| formula | space group | method | result |
|---|---|---|---|
| magnesium zinc niobium oxide Mg₂ZnNb₂O₈ | C2/c | ML-r2SCAN+U | hole mass 3.16 m_e |
| gadolinium scandium cobalt oxide Gd₆ScCoO₁₂ | P2/m | ML-r2SCAN | hole mass 7.1 m_e |
| lanthanum tantalum sulfide LaTaS₄ | I4₁/acd | ML-r2SCAN+rVV10 | hole mass 1.55 m_e |
| Sr7CaAc16O32 | P21/m | ML-r2SCAN | hole mass 2.85 m_e |
| Ho3NTe3 | I-42d | ML-r2SCAN | hole mass 0.45 m_e |
| B₂₆H₃₄Cl₂N₆O₄ | Cm | ML-r2SCAN+rVV10 | hole mass 13.2 m_e |
| calcium tin telluride CaSn₃Te₄ | Cmmm | ML-r2SCAN+rVV10 | hole mass 0.120 m_e |
| zinc neptunium oxide ZnNpO₄ | Cmmm | ML-r2SCAN+U | hole mass 12.5 m_e |
| NaLaHgF6 | P3 | ML-r2SCAN | hole mass 7.1 m_e |
| strontium tantalum nitride Sr₂TaN₃ | C2/c | ML-r2SCAN | hole mass 2.50 m_e |
| K₂PbSe₂O₆ | P1̄ | ML-r2SCAN | hole mass 3.3 m_e |
| Tl₄RbP₃O | I4/mcm | ML-r2SCAN+rVV10 | hole mass 0.49 m_e |
| magnesium aluminum titanium selenide MgAl₂TiSe₆ | C2/c | ML-r2SCAN | hole mass 0.91 m_e |
| NaCl·2H₂O | P2₁/c | ML-r2SCAN+rVV10 | hole mass 10.0 m_e |
| Tl₄Rb₂KCsS₄ | C2/c | ML-r2SCAN+rVV10 | hole mass 1.86 m_e |
| Cs2NaCo(NO2)6 | Fm-3 | ML-r2SCAN+U | hole mass 5.4 m_e |
| RuNaH₂Cl₈ | C2/m | ML-r2SCAN+rVV10 | hole mass 2.59 m_e |
| FrCs₂ScP₂O₈ | P3̄m1 | ML-r2SCAN | hole mass 4.7 m_e |
| ZnMnO₅V | C2/c | ML-r2SCAN+U | hole mass 2.85 m_e |
| C₁₀H₁₁FO₃ | Cc | ML-r2SCAN+rVV10 | hole mass 10.5 m_e |
| ordered Cd₀.₇₅Zn₀.₂₅Br₂ | R3̄m | ML-r2SCAN+rVV10 | hole mass 1.96 m_e |
| francium potassium lutetium iodide Fr₂KLuI₆ | Fm3̄m | ML-r2SCAN+rVV10 | hole mass 1.49 m_e |
| Ce₅C₂Br₉ | Pnma | ML-r2SCAN+U | hole mass 18.4 m_e |
| CuInMgSrSe₄ | I4̄2m | ML-HSE06 with spin-orbit coupling where it matters, averaged at 300 K, over all directions | mean hole mass in HSE06 1.04 mₑ |
| AgAlCl4 | P-1 | ML-r2SCAN+U+rVV10 | hole mass 5.9 m_e |
| Rb₃Pr₃H₁₈Pt₂ | C222₁ | ML-r2SCAN | hole mass 1.89 m_e |
| monoclinic Sm₂O₃ | - | ML-r2SCAN | hole mass 3.22 m_e |
| C₁₆H₂₂O₁₄P₄Pr₂ | P1̄ | ML-r2SCAN+rVV10 | hole mass 5.4 m_e |
| CsRbCO₃ | C2/m | ML-r2SCAN | hole mass 10.7 m_e |
| K3Ac3CeS8 | R-3m | ML-r2SCAN+rVV10 | hole mass 2.44 m_e |
| In2NiO4 | I4/mmm | ML-r2SCAN+U | hole mass 1.61 m_e |
| sodium silver rhodium fluoride NaAgRhF₅ | C2/c | ML-r2SCAN | hole mass 5.6 m_e |